Surrogate-model predictions (not first-principles results)

At the ML-r²SCAN+rVV10 with HSE06 band edges level, Ta(110) bonded to rock salt-type SrO(110) shows an n-type Schottky barrier height of 0.53 eV.
At the ML-r²SCAN+rVV10 level, Mn3Au2Te8 in C2/m shows an E_f of -0.24 eV per atom.
According to ML-HSE06, Lu2GeO5 in P21/c has an optical dielectric constant of 3.47.
According to ML-r²SCAN with HSE06's shift, a-Ge25S49Se4Te22 (remark: a learned potential made the glass; this method failed a lab check) has a predicted E_g (Tauc) of 1.38 eV.
According to ML-LDA, the (011) facet of Nb2CoIr5 in Amm2 has a workfunction of 4.99 eV.
At the ML-r²SCAN+U level, Ag4CrVO6 in C2 shows an effective hole mass of 2.52 m₀.
According to ML-r²SCAN+rVV10, NbRh3(100) covered by CuSe2(010) (remark: this method failed a lab check) has a work of separation of 3.42 J m⁻².
According to ML-PBEsol, Th7As2Pt10Rh5 in P21212 has an electrical resistivity at 300 K of 53 μΩ cm.
According to an ML model of a dielectric-dependent hybrid with spin–orbit coupling, the β-Al0.75In0.25GaO3/β-(In0.25Ga0.75)2O3 interface, coherently strained to (010)-oriented β-Al0.75In0.5Ga0.75O3 (remark: this method failed a lab check) has a valence band step from the second layer to the first layer of 0.01 eV.
According to ML-r²SCAN+rVV10, Al4C3(0001) covered by Ni2Si(101) (remark: this method failed a lab check) has a work of separation of 1.82 J m⁻².
According to ML-r²SCAN+rVV10, a-Ti0.6Zn0.4O1.6 (remark: a learned potential made the glass) has a mass per unit volume of 4.52 g cm⁻³.
According to ML-r²SCAN+rVV10, the (110) surface of La5Au2Sn in Pbam has a γ_surf of 1.01 J m⁻².
At the ML-r²SCAN+rVV10 with HSE06 band edges level, Ca4As2O(101) deposited on hexagonal MoTe2(0001) shows a valence band step from the substrate to the film of 0.70 eV.
According to ML-r²SCAN+rVV10 with HSE06 band edges, P42/mnm RuIn3(100) on Fd-3m Ge(110), fit 2 has a valence band step from the substrate to the film of -0.36 eV.
At the ML-r²SCAN with HSE06 band edges level, WSi2 on Ge(100) (remark: this method failed a lab check) shows an n-type Schottky barrier height of 0.63 eV.
At the ML-r²SCAN+rVV10 level, Sr3Zr8Cu4N15 in P4332 shows a compression modulus of 174 GPa.
At the ML-r2SCAN level, a neutral iron vacancy in Ru2FeAl in Fm-3m (Fe-rich) shows a formation energy E_f of 2.81 eV.
According to ML-r2SCAN, La9Hf3Te4C4 in Pmm2 has an electrical resistivity at 300 K of 129 μΩ cm.
At the ML-r²SCAN+rVV10 level, P63/mmc Ta2GaC(0001) on P-6m2 WC(10-10) (remark: this method failed a lab check) shows a work of separation of 6.41 J m⁻².
At the ML-r2SCAN level, KDyMo2O8 in P2/c shows an optical dielectric constant of 3.61.
At the ML-r²SCAN+rVV10 level, Ta(110) bonded to Ti-terminated tetragonal perovskite-type PbTiO3(100) (remark: this method failed a lab check) shows a work of separation of 2.63 J m⁻².
According to an ML model of the study of adsorption in HSE06+D4 (starting from r²SCAN+rVV10's structures), the (010) facet of Rh2ZnTe in Pmn21 has a ΔE_H* (HSE06+D4) of -0.56 eV.
According to ML-r²SCAN, quasi-harmonic to first order, YMgZn4Co4Ag4 in F-43m has a r²SCAN orientation-averaged coefficient of linear thermal expansion at 300 K of 17.8 ×10⁻⁶ K⁻¹.
At the ML-r2SCAN level, ZrGe2 on ZnSe(001) shows a specific interfacial energy of -0.24 J m⁻².